Approximate values from a learned model for possibly hypothetical materials (not simulated directly).

Within ML-HSE06, C₁₄H₁₄O₆ (space group P1̄) is found to have an estimated E_gap with SO coupling of 3.44 eV.
Within ML-r²SCAN+rVV10, K₄Pu₃SrSe₈ (space group R3̄m) is found to have an estimated E_gap with SO coupling of 0.00 eV.